{"compound": "Cd3Se4Sr", "space_group": "P-43m, no. 215", "system": "cadmium-on-selenium antisite (CdSe)", "method": "ML-r2SCAN+rVV10 with HSE06 band edges", "remark": "further charges may be stable", "transition level above valence band (+1/0) [eV]": 1.62}
{"compound": "BiLi2O6Sb", "space_group": "P-1, no. 2", "system": "oxygen vacancy (VO)", "method": "ML-DD-RSH-CAM", "remark": "further charges may be stable", "transition level above valence band (+1/0) [eV]": 2.74}
{"compound": "BaS4Ti", "space_group": "C2/c, no. 15", "system": "sulfur vacancy (VS)", "method": "ML-DD-RSH-CAM", "remark": "further charges may be stable", "transition level above valence band (+1/0) [eV]": 0.54}
{"compound": "PSbSiZn", "space_group": "Cc, no. 9", "system": "phosphorus vacancy (VP)", "method": "ML-DD-RSH-CAM", "remark": "further charges may be stable", "transition level above valence band (+1/0) [eV]": 0.45}
{"compound": "BGa7Lu24Te48", "space_group": "Pmc2_1, no. 26", "system": "gallium-on-tellurium antisite (GaTe)", "method": "ML-DFT-HSE06", "remark": "further charges may be stable", "transition level above valence band (+1/0) [eV]": 0.91}
{"compound": "Al7P21SnTl7", "space_group": "P2_12_12_1, no. 19", "system": "phosphorus-on-thallium antisite (PTl)", "method": "ML-r2SCAN with HSE06 band edges", "remark": "further charges may be stable", "transition level above valence band (+1/0) [eV]": 0.45}
{"compound": "N2OSrW", "space_group": "P1, no. 1", "system": "lithium interstitial (Li_{i})", "method": "ML-r2SCAN with HSE06 band edges", "remark": "further charges may be stable", "transition level above valence band (+1/0) [eV]": 1.39}
{"compound": "AuFO", "space_group": "R-3, no. 148", "system": "fluorine-on-oxygen antisite (FO)", "method": "ML-DFT-HSE06", "remark": "further charges may be stable", "transition level above valence band (+1/0) [eV]": 1.93}
{"compound": "C7H10AgClN2O4", "space_group": "P-1, no. 2", "system": "interstitial oxygen (O_{i})", "method": "ML-DFT-HSE06", "remark": "further charges may be stable", "transition level above valence band (+1/0) [eV]": 0.40}
{"compound": "C9H5N3", "space_group": "P2_1/c, no. 14", "system": "silicon at the nitrogen position (SiN)", "method": "ML-DFT-HSE06", "remark": "further charges may be stable", "transition level above valence band (+1/0) [eV]": 0.75}
{"compound": "Ba3Fe2O8", "space_group": "C2/m, no. 12", "system": "interstitial oxygen (O_{i})", "method": "ML-DFT-HSE06", "remark": "further charges may be stable", "transition level above valence band (+1/0) [eV]": 0.69}
{"compound": "AsCrTe", "space_group": "P2_13, no. 198", "system": "tellurium-on-arsenic antisite (TeAs)", "method": "ML-DFT-HSE06", "remark": "further charges may be stable", "transition level above valence band (+1/0) [eV]": 1.00}